TiSb2/CdSe(0001) Schottky contact / ML-r2SCAN with HSE06 band edges (remark: this method failed a lab check) / n-type SBH -0.28 eV
HfC/AlN(000-1) Schottky contact / ML-r2SCAN with HSE06 band edges (remark: this method failed a lab check) / n-type SBH 1.25 eV
Y2C/Si(110) Schottky contact / ML-r2SCAN with HSE06 band edges (remark: this method failed a lab check) / n-type SBH 0.40 eV
TiB/β-Ga2O3(-201) Schottky contact / ML-r2SCAN with HSE06 band edges (remark: this method failed a lab check) / n-type SBH -0.33 eV
LaGa2/Si(111) Schottky contact, with interfacial Au / ML-r2SCAN with HSE06 band edges (remark: this method failed a lab check) / n-type SBH 0.38 eV
LaZn5/diamond(111) Schottky contact / ML-r2SCAN with HSE06 band edges (remark: this method failed a lab check) / n-type SBH 4.06 eV
Zr3Ga2 on Ge(001) / ML-r2SCAN with HSE06 band edges (remark: this method failed a lab check) / n-type SBH 0.45 eV
PdSn/Si(001) Schottky contact, with interfacial Y / ML-r2SCAN with HSE06 band edges (remark: this method failed a lab check) / n-type SBH 0.45 eV
TiIr/AlN(0001) Schottky contact / ML-r2SCAN with HSE06 band edges (remark: this method failed a lab check) / n-type SBH 2.88 eV
PtCoO2/ZnO(000-1) Schottky contact / ML-r2SCAN with HSE06 band edges (remark: this method failed a lab check) / n-type SBH 1.86 eV
Ti2Ga on AlN(10-10) / ML-r2SCAN with HSE06 band edges (remark: this method failed a lab check) / n-type SBH 2.34 eV
Ni3B on InGaAs2(001) / ML-r2SCAN with HSE06 band edges (remark: this method failed a lab check) / n-type SBH 0.03 eV